In place of calculations or measurements, all entries below give a machine-learned model's estimate of what the named method would yield. Some random noise has been added.

Property: binding energy Eb for neutral defects (positive means attraction); system: the Re_Ge-Naᵢ associate in diamond-cubic Ge (#227); surrogate HSE06 value: 1.1 eV.
Note that the surrogate HSE06 pair binding energy (> 0 is attractive) for neutral defects for the (Cu<sub>i</sub>–Se<sub>Si</sub>) defect complex in elemental silicon is 0.12 eV.
Based on surrogate r2SCAN+rVV10, the impurity-modified work of separation for the Au(111)/KCl(001) stack with O at 11.1 atoms per nm² between the layers (remark: this method failed a lab check: a work of adhesion's change between two substrates) is estimated at 0.3 J/m^2.
The surrogate HSE06 functional places the complex binding energy for neutral pair from neutral constituents (> 0 is attractive) for a phosphorus-for-oxygen substitution next to an aluminum-for-silicon substitution in zircon (ZrSiO$_{4}$) at about 1.3 eV.
The surrogate r2SCAN functional places the interface segregation energy for an extra Co atom between lattice sites at the buried interface of Be-covered Ge(110) (remark: an idealized interface) at -3.27 eV.
For an overlayer of Sn(100) on ZrN(001) with 3/4 ML of O at the buried interface (remark: not checked against measurements), we find the surrogate r2SCAN relaxed separation work (lower of the values for leaving the impurity on the film or on the substrate) to be 0.09 J/m^2.
The value we adopt for the surrogate r2SCAN+rVV10 relaxed work of separation of the interface between Tl(0001) and TaSi2(10-11) containing 1.43 ML of Ti (remark: this method has passed no lab check, and failed one on pairs that react) is 2.1 J/m^2.
The total association energy (energy released when the vacancy and all dopants come together, all species neutral) for the dopant-decorated vacancy As2SeV in diamond cubic Si (Fd-3m), according to surrogate HSE06, is 6.17 eV.
In the case of a Ni–P defect pair (Niᵢ–P_Si) in zinc-blende SiGe (chemically ordered alloy), the pair binding energy (positive if bound) for neutral defects from surrogate HSE06 is 1.07 eV.
